Surrogate-model predictions

Fm-3m LaMg3(111) on Fm-3m Co2FeAl(111)
functional: estimated r2SCAN+rVV10
work of separation: 3.16 J/m2

cubic NdCd(111)/rhombohedral cesium dichloroiodide (01-12) interface
functional: estimated r2SCAN+rVV10
remark: this method failed a lab check: work of separation
work of separation: 2.33 J/m2

cubic YPd3(111)/orthorhombic ditungsten carbide (010) interface
functional: estimated r2SCAN+rVV10
work of separation: 3.9 J/m2

cubic ScPt3(100)/cubic calcium(100) interface
functional: estimated r2SCAN+rVV10
work of separation: 3.43 J/m2

Cu3Au(111) on titanium nitride (001)
functional: estimated r2SCAN+rVV10
remark: this method has passed no lab check, and failed one on pairs that react
work of separation: 1.78 J/m2

tetragonal Zr3Si(100)/tetragonal niobium arsenide (001) interface
functional: estimated r2SCAN+rVV10
work of separation: 3.91 J/m2

trigonal palladium ditelluride (0001)/cubic thallium hexachloroplatinate (111) interface
functional: estimated r2SCAN+rVV10
remark: this method failed a lab check: work of separation
work of separation: 0.36 J/m2

F-43m TiPtSn(100) on R-3m CuCrO2(1-102)
functional: estimated r2SCAN+rVV10
work of separation: 1.55 J/m2

tetragonal MnIr(112)/rhombohedral strontium cyanamide (01-12) interface
functional: estimated r2SCAN+rVV10
remark: this method failed a lab check: work of separation
work of separation: 1.55 J/m2

Pnma Co2Si(101) on Im-3m Ta(110)
functional: estimated r2SCAN+rVV10
work of separation: 5.68 J/m2

orthorhombic RbO(013)/cubic rubidium fluoride (100) interface
functional: estimated r2SCAN+rVV10
work of separation: 0.16 J/m2

hexagonal LiPd(10-11)/cubic barium oxide (100) interface
functional: estimated r2SCAN+rVV10
remark: this method failed a lab check: work of separation
work of separation: 1.1 J/m2

Fm-3m Rh2P(111) on Cmcm Hf3AlN(001)
functional: estimated r2SCAN+rVV10
work of separation: 3.51 J/m2

W(110) on Al2O3(100) (β-gallia structure)
functional: estimated r2SCAN+rVV10
remark: this method failed a lab check: a work of adhesion's change between two substrates
work of separation: 0.78 J/m2

cubic cobalt monosilicide (100)/rhombohedral LiPb(10-11) interface
functional: estimated r2SCAN+rVV10
work of separation: 1.74 J/m2

orthorhombic Nb2B3(010)/tetragonal rubidium tetrafluoroaluminate (001) interface
functional: estimated r2SCAN+rVV10
remark: this method failed a lab check: work of separation
work of separation: 0.18 J/m2